ML-r²SCAN gives NbCoBiAl (space group F$\bar{4}$3m, cubic) an ε$_{2}$ at 0.75 eV excluding the intraband (Drude) term of 16.
ML-r²SCAN gives Y$_{2}$TiAl$_{4}$Si$_{2}$ (space group P$\bar{6}$m2, hexagonal) an ε$_{2}$ at 0.75 eV excluding the intraband (Drude) term of 39.
ML-r²SCAN predicts that ordered CaIn$_{4.5}$Ga$_{0.5}$ (space group P4/mmm, tetragonal) has an ε$_{2}$ at 0.75 eV excluding the intraband (Drude) term of 125.
ML-r²SCAN gives ZrZnSi3 (space group P2/m) an ε$_{2}$ at 0.75 eV excluding the intraband (Drude) term of 41.
ML-r²SCAN predicts that CaSiGa4 (space group Pmma) has an ε$_{2}$ at 0.75 eV excluding the intraband (Drude) term of 53.
ML-r²SCAN predicts that SrHfPd2 (space group P4/mmm) has an ε$_{2}$ at 0.75 eV excluding the intraband (Drude) term of 32.
ML-r²SCAN predicts that SrFeZn$_{3}$ (space group Pm$\bar{3}$m, cubic) has an ε$_{2}$ at 0.75 eV excluding the intraband (Drude) term of 25.
ML-r²SCAN gives MgAu$_{3}$Zn$_{2}$ (space group P4/mmm, tetragonal) an ε$_{2}$ at 0.75 eV excluding the intraband (Drude) term of 35.
ML-r²SCAN predicts that Sr4IrRu3 (space group Pmm2) has an ε$_{2}$ at 0.75 eV excluding the intraband (Drude) term of 16.
ML-r2SCAN+rVV10 predicts that Sr6Ti3Bi6Pd4Pt (space group Amm2) has an ε$_{2}$ at 0.75 eV excluding the intraband (Drude) term of 14.
ML-r²SCAN predicts that Rh$_{3}$AuC$_{2}$ (space group P6$_{3}$/mmc, hexagonal) has an ε$_{2}$ at 0.75 eV excluding the intraband (Drude) term of 40.
ML-r²SCAN gives Zr$_{2}$Ir$_{3}$Si (space group P6mm, hexagonal) an ε$_{2}$ at 0.75 eV excluding the intraband (Drude) term of 45.
ML-r²SCAN gives LaYRhPd (space group F-43m) an ε$_{2}$ at 0.75 eV excluding the intraband (Drude) term of 20.
ML-r²SCAN gives Mg$_{4}$Sc$_{3}$TiRh$_{4}$Au$_{4}$ (space group Cmc2$_{1}$, orthorhombic) an ε$_{2}$ at 0.75 eV excluding the intraband (Drude) term of 61.
ML-r²SCAN predicts that Y$_{2}$CdP (space group Amm2, orthorhombic) has an ε$_{2}$ at 0.75 eV excluding the intraband (Drude) term of 26.
ML-r²SCAN gives Mg$_{9}$Sc$_{2}$Zn$_{2}$Rh$_{4}$ (space group C2/m, monoclinic) an ε$_{2}$ at 0.75 eV excluding the intraband (Drude) term of 55.
ML-r2SCAN+rVV10 gives Ba$_{18}$Ta$_{5}$Ni$_{3}$Rh$_{7}$ (space group R$\bar{3}$m, rhombohedral) an ε$_{2}$ at 0.75 eV excluding the intraband (Drude) term of 27.
ML-r2SCAN+rVV10 predicts that ordered Hf$_{0.5}$Ti$_{0.5}$N (space group R$\bar{3}$m, rhombohedral) has an ε$_{2}$ at 0.75 eV excluding the intraband (Drude) term of 21.
ML-r²SCAN gives Y$_{2}$MgAg (space group P4/mmm, tetragonal) an ε$_{2}$ at 0.75 eV excluding the intraband (Drude) term of 37.
ML-r²SCAN gives Y$_{2}$PdAgZn$_{4}$ (space group P$\bar{4}$2m, tetragonal) an ε$_{2}$ at 0.75 eV excluding the intraband (Drude) term of 57.
ML-r²SCAN predicts that MgNiAl$_{4}$ (space group C2/m, monoclinic) has an ε$_{2}$ at 0.75 eV excluding the intraband (Drude) term of 57.
ML-r²SCAN predicts that Fe$_{2}$NiSi$_{2}$ (space group P4/mbm, tetragonal) has an ε$_{2}$ at 0.75 eV excluding the intraband (Drude) term of 39.
ML-r²SCAN gives Mg$_{2}$Ge$_{6}$Ga (space group P$\bar{3}$m1, trigonal) an ε$_{2}$ at 0.75 eV excluding the intraband (Drude) term of 11.
ML-r2SCAN+rVV10 predicts that Na$_{3}$TePt$_{2}$Br$_{12}$ (space group R$\bar{3}$m, rhombohedral) has an ε$_{2}$ at 0.75 eV excluding the intraband (Drude) term of 0.50.